Approximate values from a learned model for known or invented materials (not first-principles results).

| Formula | Symmetry | Case | Functional | Remark | Result |
|---|---|---|---|---|---|
| Cd₃Ag₆As₄Se₉S₃ | #146 | - | ML-HSE06 | - | estimated band gap 1.64 eV |
| Cs2Hg3Te4 | Ibam | - | ML-r²SCAN | - | static relative permittivity 17.9 |
| Si₄C₄HCl | #156 | - | ML-r²SCAN | - | estimated band gap 2.01 eV |
| FeCo8CuAsSe | Cmm2 | - | ML-r²SCAN | - | rigidity modulus 50 GPa |
| Au₉RhPt₅ | #107 | - | ML-r²SCAN | - | ρ(300 K) 9.6 μΩ·cm |
| MgGeO₃ (magnesium metagermanate) | #11 | (110) surface | ML-r2SCAN+rVV10 | - | IP 7.43 eV |
| NbRh/Ge(110) | - | - | ML-r2SCAN with HSE06 band edges | this method failed a lab check | electron Schottky barrier 0.57 eV |
| In3WO6 | P2/c | (011) surface | ML-r²SCAN | - | electron work function 4.32 eV |
| V₂RbSbO₈ | #2 | (12̄1) surface | ML-r²SCAN | - | IP 7.51 eV |
| Ni(H₂AsO₄)₂·2H₂O | #14 | - | ML-r2SCAN+U+rVV10 and HSE06 | - | static relative permittivity 5.65 |
| CdZnS2 | P-4m2 | Al on Zn's site | ML-r2SCAN with HSE06 band edges | further charges may be stable | (0/+1) level relative to the valence band maximum 2.51 eV |
| LaYMn2Co11Pd | P4/mmm | - | ML-r²SCAN | - | bulk elastic modulus 131 GPa |
| MoNi₃/Ge(110) | - | - | ML-r2SCAN with HSE06 band edges | this method failed a lab check | electron Schottky barrier 0.54 eV |
| NaSbO₃–Sr₀.₅Ca₀.₅TiO₃ heterointerface on a (001) BiAlO₃ substrate | - | - | an ML model of a dielectric-dependent hybrid+SOC | this method failed a lab check | valence band lineup (NaSbO₃ measured from Sr₀.₅Ca₀.₅TiO₃) -1.19 eV |
| Pb2In2O5 | C2/m | at 300 K | ML-r²SCAN | - | phonon thermal conductivity of the isotopically pure crystal 3.17 W/m·K |
| ordered GaSb₀.₇₅As₀.₂₅ | #215 | C_{As} defect | ML-r2SCAN+rVV10 with HSE06 band edges | further charges may be stable | (0/+1) level relative to the valence band maximum 0.01 eV |